These calculated values have been blurred a little, so none is exact

When the B_C-Cl_C complex in 4H-SiC (space group P63mc) is calculated with approximate HSE06, the +2/+1 thermodynamic level (from VBM) is 2.42 eV.

When interstitial Zn [+2] in BN (hexagonal) is calculated with approximate r2SCAN, the activation energy for migration (within the (0 0 1) plane) is 0.18 eV.

When migration of interstitial S in ZrO2 (space group P21/c) (monoclinic, charge -2) is calculated with approximate r2SCAN (remark: r2SCAN's barrier changed by +0.90 eV from the smaller supercell to the larger, so it may not be converged in the cell's size; The r2SCAN search in 240 sites also met a path whose top is at only about 1.1 eV), the migration energy (within the (1 0 0) plane) is 2.25 eV.

We ran approximate HSE06 on Fe_B–V_B pair in charge state -3 in BAs (zinc-blende, unpaired electrons: 1) (remark: If the spin changes on the way, to 3 unpaired electrons, the barrier in r2SCAN could be as low as 2.51 eV; In HSE06 the form with 3 unpaired electrons is 0.38 eV lower, and its own barrier is 2.86 eV; In r2SCAN, in the smaller cell, this record's own spin lies at only 2.30 eV at the highest saddle of the path with 3 unpaired electrons) and found that its migration energy (in all three dimensions) is 3.02 eV.

We ran approximate r2SCAN on Sb(i) carrying total charge +5 in rutile TiO2 (remark: r2SCAN's barrier changed by -0.58 eV from the smaller supercell to the larger, so it may not be converged in the cell's size) and found that its migration barrier (within the (0 0 1) plane) is 0.97 eV.

We ran approximate HSE06 on Sc replacing a Hf atom in Hf0.5Zr0.5O2 in hafnia's polar orthorhombic form, with Hf and Zr in alternate (001) planes and found that its transition level above valence band (0/-1) is 0.72 eV.

We ran approximate HSE06 on the Y_Ca-V_F pair in CaF2 (space group Fm-3m) and found that its +2/+1 thermodynamic level below the CBM is 2.71 eV.

When a complex of germanium in place of one silicon atom and a missing silicon atom in beta-Si3N4 is calculated with approximate HSE06 (remark: Ge_Si–v_Si(-4) may not be converged; Ge_Si–v_Si can rearrange into a lower defect; v_Si(-4) may not be converged; v_Si can rearrange into a lower defect), the reaction energy gain for Ge_Si(0) + v_Si(-4) → Ge_Si–v_Si(-4) is 0.69 eV.

We ran approximate r2SCAN on vanadium hopping between interstitial positions in Si (q=0, unpaired electrons: 1) (remark: If the spin changes on the way, to 5 unpaired electrons, the barrier in r2SCAN could be as low as 1.18 eV; In HSE06 the form with 5 unpaired electrons is 0.09 eV lower, and its own barrier is 1.00 eV; If the spin changes on the way, to 3 unpaired electrons, the barrier in r2SCAN could be as low as 1.38 eV; If the spin changes on the way, to 3 unpaired electrons, the barrier in HSE06 could be as low as 1.12 eV) and found that its 3D migration barrier is 1.77 eV.

When vacancy-assisted Cr on Rh sites (with V_Rh) in Rh (space group Fm-3m) (fcc) is calculated with approximate r2SCAN, the migration barrier (in all three dimensions) is 1.94 eV.

When the nearest-neighbour configuration of Ga occupying one In site and Hf on the In sublattice in bixbyite In2O3 is calculated with approximate HSE06, the pair binding energy (Ga_In(0) + Hf_In(+1) → Ga_In–Hf_In(+1)) is -0.25 eV.

We ran approximate HSE06 on O-site F with an adjacent O vacancy in charge state +3 in Al2O3 (θ-phase) (remark: The guest and the vacancy have formal charges of one sign, so they may repel, and be kept together only by the definition) and found that its long-range migration barrier (along [0 1 0]) is 2.15 eV.

When the S_Se–V_Se complex [0] in zinc-blende ZnSe is calculated with approximate r2SCAN, the energy barrier for diffusion (excluding formation) (in all three dimensions) is 2.11 eV.

We ran approximate HSE06 on Se on As's site next to Se on As's site in zinc-blende GaAs (remark: the host may rearrange around Se_As–Se_As(0); at or just beyond a band edge in HSE06) and found that its transition level above valence band (+2/0) is 1.34 eV.

We ran approximate HSE06 on a nearest-neighbor pair of a H_i interstitial and a N atom occupying an O site in α-quartz GeO2 (space group P3121) and found that its transition level above valence band (+2/+1) is 0.16 eV.

When interstitial Ga [+3] in ZnO (wurtzite) is calculated with approximate r2SCAN (remark: In r2SCAN a form with the displaced host atom further from the guest, or the host further rearranged, lies up to 0.3 eV below the lowest compact form), the migration barrier (within the (0 0 1) plane) is 1.78 eV.

When Pt atom at an interstitial site, q = 0 in MgO (rock-salt) is calculated with approximate HSE06, the diffusion barrier (in all three dimensions) is 0.8 eV.

When a nearest-neighbor pair of a vacant O site and a vacancy on the Be site in wurtzite BeO is calculated with approximate HSE06, the charge transition level (+2/+1) below the conduction band minimum is 8.84 eV.

We ran approximate HSE06 on the W_In-V_Zn pair in crystalline InGaZnO4, with Ga and Zn ordered in rows (remark: the host may rearrange around v_Zn(0)) and found that its binding energy in the neutral charge state is 4.85 eV.

When the Ag_Zn-V_S pair in zinc-blende ZnS is calculated with approximate HSE06, the transition level above valence band (+1/-1) is 1.4 eV.

When the C_O-Ti_Hf pair in monoclinic HfO2 is calculated with approximate HSE06 (remark: some electrons of C_O–Ti_Hf(-3) may be the host's own), the location of ε(-2/-3) above the valence band edge is 5.16 eV.

When substitutional Ga on the P sublattice in zinc-blende InP is calculated with approximate HSE06, the 0/-1 transition level relative to the CBM (downward) is 0.79 eV.

When the nearest-neighbour configuration of Li on the Al sublattice and Li occupying one Al site in wurtzite AlN (space group P63mc) is calculated with approximate HSE06 (remark: Li_Al–Li_Al can rearrange into a lower defect), the binding energy (positive if they attract) (Li_Al(-2) + Li_Al(-1) → Li_Al–Li_Al(-3)) is -0.34 eV.

We ran approximate r2SCAN on interstitial indium diffusion in GaN (space group P63mc) (wurtzite, charge +3) (remark: In r2SCAN a form with the displaced host atom further from the guest, or the host further rearranged, lies up to 0.3 eV below the lowest compact form) and found that its migration energy (within the (0 0 1) plane) is 1.23 eV.